Estimates for ideal, clean interfaces

Crystal & Functional & Remark & Result \\
\hline
I4/mmm In(101) on I-42d SiO2(101) & ML-estimated r2SCAN+rVV10 & this method failed a lab check: work of separation & work of separation (WoS) 1.57 J/m2 \\
In(101) on TiSi(110) (FeB structure) & ML-estimated r2SCAN+rVV10 & this method has passed no lab check, and failed one on pairs that react & interfacial cleavage energy 1.5 J/m2 \\
Fm-3m Pb(111) on P6/mmm ZrB2(0001) & ML-estimated r2SCAN+rVV10 & - & work of separation (WoS) 2.59 J/m2 \\
film of Fm-3m ScB12(100) on R-3m Bi(01-12) & ML-estimated r2SCAN+rVV10 & - & work of separation (WoS) 1.18 J/m2 \\
film of P3121 IrGe4(0001) on Pm-3m VTc(110) & ML-estimated r2SCAN+rVV10 & - & work of separation (WoS) 3.78 J/m2 \\
Cmcm YSi(111) on Pm-3m NbIr3(100) & ML-estimated r2SCAN+rVV10 & - & work of separation (WoS) 4.72 J/m2 \\
film of Pm-3m NbRh3(110) on Pm-3m HoTl(100) & ML-estimated r2SCAN+rVV10 & - & work of separation (WoS) 4.58 J/m2 \\
film of I4/mmm HfH2(112) on P63/mmc Mg(10-11) & ML-estimated r2SCAN+rVV10 & - & work of separation (WoS) 1.74 J/m2 \\
Re(0001) on Sr-ended SrMoO3(001) (cubic perovskite structure) & ML-estimated r2SCAN+rVV10 & this method has passed no lab check, and failed one on pairs that react & interfacial cleavage energy 1.33 J/m2 \\
film of Fm-3m Co2MnSi(110) on Cmcm ScSi(010) & ML-estimated r2SCAN+rVV10 & - & work of separation (WoS) 2.85 J/m2 \\
film of Cmcm BaPd(111) on Pnma ZrPtGe(001) & ML-estimated r2SCAN+rVV10 & - & work of separation (WoS) 2.19 J/m2 \\
C2/c NdB3O6(10-1) on P-4m2 Si3Ge(110) [diamond structure (100)] & ML-estimated r2SCAN+rVV10 & - & work of separation (WoS) 0.59 J/m2 \\
film of P-6m2 TaN(10-11) on P-3m1 MgBr2(0001) & ML-estimated r2SCAN+rVV10 & this method failed a lab check: work of separation & work of separation (WoS) 0.45 J/m2 \\
film of Fm-3m Pb(100) on R-3c MgCO3(10-14) & ML-estimated r2SCAN+rVV10 & this method failed a lab check: work of separation & work of separation (WoS) 0.31 J/m2 \\
film of Fm-3m CoSi2(111) on Fm-3m Rh(100) & ML-estimated r2SCAN+rVV10 & - & work of separation (WoS) 4.71 J/m2 \\
film of Pnma SrZrO3(001) on P63/mmc WSe2(0001) & ML-estimated r2SCAN+rVV10 & - & work of separation (WoS) 0.38 J/m2 \\